compound & symmetry & functional & result \\
\hline
TiV2Ir9 & P4/mmm, no. 123 & ML-DFT-r2SCAN & ħω_p 5.07 eV \\
BaAu2InSn & P4/nmm, no. 129 & ML-DFT-r2SCAN & ħω_p 4.59 eV \\
ZrPd9Te2 & P4/mmm, no. 123 & ML-DFT-r2SCAN & ħω_p 3.15 eV \\
HfNbC2 & R-3m, no. 166 & an ML model of the bands' velocities (r2SCAN, with PBEsol's spin-orbit correction) & unscreened plasma frequency ωp from the r²SCAN functional 5.77 eV \\
Ca2Ni2In & Immm, no. 71 & ML-DFT-r2SCAN & ħω_p 4.10 eV \\
SmNiB4 & Cmmm, no. 65 & ML-DFT-r2SCAN & unscreened plasma frequency ωp from the r²SCAN functional 3.40 eV \\
Nb2Tl8Rh & C2/m, no. 12 & ML-DFT-r2SCAN & ħω_p 3.00 eV \\
CeCuCd & P-62m, no. 189 & ML-DFT-r2SCAN & ħω_p 2.77 eV \\
MnRh3 & Pm-3m, no. 221 & ML-DFT-r2SCAN & ħω_p 5.00 eV \\
Mg2Cu6P5 & I4/mmm, no. 139 & ML-DFT-r2SCAN & ħω_p 3.57 eV \\
Sc6CuIn3 & Cccm, no. 66 & ML-DFT-r2SCAN & ħω_p 1.89 eV \\
V3W2Al & P4/mmm, no. 123 & ML-DFT-r2SCAN & ħω_p 3.11 eV \\
Ba2Cu2Sn & C2/c, no. 15 & ML-DFT-r2SCAN & ħω_p 1.07 eV \\
AgGaAl & Cmc2_1, no. 36 & ML-DFT-r2SCAN & ħω_p 6.81 eV \\
TiRhIrZn & I-4m2 & ML-DFT-r2SCAN & ħω_p 3.87 eV \\
Nb9AlAg6Ge2N3 & C2, no. 5 & ML-DFT-r2SCAN & ħω_p 2.20 eV \\
Fe3In3Si2 & P-1, no. 2 & ML-DFT-r2SCAN & ħω_p 2.21 eV \\
BeNi4Ga3 & R-3m, no. 166 & ML-DFT-r2SCAN & ħω_p 6.28 eV \\
MgRhO3 & R-3c, no. 167 & ML-r2SCAN+U & ħω_p 1.88 eV \\
Mn9Co8Ir3 & Pmm2, no. 25 & ML-DFT-r2SCAN & ħω_p 2.80 eV \\
CeThBe4Ge4 & P4/mmm, no. 123 & ML-DFT-r2SCAN & unscreened plasma frequency ωp from the r²SCAN functional 3.08 eV \\
Co4Ga & R-3m, no. 166 & ML-r2SCAN, from the Fermi surface & average unscreened plasma frequency 6.59 eV \\
K2PuHfVTe7 & R3m, no. 160 & ML-r2SCAN+rVV10 & ħω_p 1.41 eV \\
Sc2MnRu3 & P63/mmc & ML-DFT-r2SCAN & ħω_p 2.98 eV \\
Rh6CuGa5 & Cmmm, no. 65 & ML-DFT-r2SCAN & ħω_p 4.38 eV \\
MnCrAg2Pt10Au2 & Pnma, no. 62 & ML-DFT-r2SCAN & ħω_p 3.53 eV \\
Lu2Rh3Al & R-3m, no. 166 & ML-r2SCAN, from the Fermi surface & average unscreened plasma frequency 4.23 eV \\
HoMg9Cd3Ge2Mo & Immm, no. 71 & ML-DFT-r2SCAN & ħω_p 3.12 eV \\
Ca2LaMg2Ni6Ir & R-3m, no. 166 & ML-DFT-r2SCAN & ħω_p 2.76 eV \\
NaTm2AmTe6 & Pbam, no. 55 & ML-r2SCAN+rVV10 & ħω_p 2.53 eV \\
TlCuTe & P-6m2 & ML-r2SCAN+rVV10 & ħω_p 1.28 eV \\
CaNiB4 & Pbam & ML-DFT-r2SCAN & ħω_p 2.74 eV \\